Estimated by a model fitted to DFT

marcasite-type CuSe2(101)/hexagonal NbN(10-10) interface | ML-predicted r2SCAN+rVV10 | work of separation W_sep: 0.44 J m⁻²
Pbam Bi2Al4O9(100) on F-43m AlP(110) | ML-predicted r2SCAN+rVV10 | work of separation W_sep: 1.3 J m⁻²
P63/mmc Ta3AlC2(0001) on Fm-3m K2O(111) | ML-predicted r2SCAN+rVV10 (remark: this method failed a lab check: work of separation) | work of separation W_sep: 0.86 J m⁻²
P63/mmc Cr2AlC(0001) on Pm-3m NbIr3(110) | ML-predicted r2SCAN+rVV10 | work of separation W_sep: 5.58 J m⁻²
anti-ThCr2Si2-type La2BiO2(101)/antifluorite K2S(110) interface | ML-predicted r2SCAN+rVV10 (remark: this method failed a lab check: work of separation) | work of separation W_sep: 0.66 J m⁻²
orthorhombic LaRh(010)/tetragonal Ni3P(110) interface | ML-predicted r2SCAN+rVV10 | work of separation W_sep: 2.38 J m⁻²
Pm-3m PrHg(111) on Pm-3m TmIn3(111) | ML-predicted r2SCAN+rVV10 | work of separation W_sep: 1.76 J m⁻²
R-3m RbHoS2(0001) on F-43m BeTe(111)A | ML-predicted r2SCAN+rVV10 | work of separation W_sep: 0.26 J m⁻²
cubic SrS(100)/tetragonal ZnGa2Te4(100) interface | ML-predicted r2SCAN+rVV10 | work of separation W_sep: 0.31 J m⁻²
La(111) on W2C(111) (ζ-Fe2N structure) | ML-predicted r2SCAN+rVV10 (remark: this method has passed no lab check, and failed one on pairs that react) | work of separation W_sep: 3.03 J m⁻²
zinc-blende AlSb(110)/cubic InAs(110) interface | ML-predicted r2SCAN+rVV10 | work of separation W_sep: 1.52 J m⁻²
Cr(110) on a spinel-structured ZnAl2O4(001) substrate | ML-predicted r2SCAN+rVV10 (remark: this method failed a lab check: a work of adhesion's change between two substrates) | work of separation W_sep: 1.58 J m⁻²
Pt(001) on a K2NiF4-structured Sr2TiO4(001) substrate | ML-predicted r2SCAN+rVV10 (remark: this method failed a lab check: a work of adhesion's change between two substrates) | work of separation W_sep: 1.41 J m⁻²
C15 HfMo2(111)/cubic VH2(111) interface | ML-predicted r2SCAN+rVV10 | work of separation W_sep: 4.38 J m⁻²
P6/mmm HfB2(10-11) on Fd-3m YPt2(110) | ML-predicted r2SCAN+rVV10 | work of separation W_sep: 3.45 J m⁻²
monoclinic InTaO4(010)/tetragonal NiSi3P4(102) interface | ML-predicted r2SCAN+rVV10 | work of separation W_sep: 1.36 J m⁻²